Values estimated by a neural network for known or invented materials (not calculations):

Crystal  Symmetry  Theory  Result
monoclinic Sc2ZnGeO6  P2_1/c  ML-r2SCAN meta-GGA  predicted bandgap energy 4.19 eV
tetragonal BeCd3S4  I-42m  ML-r2SCANh  high-frequency dielectric constant ε∞ 5.20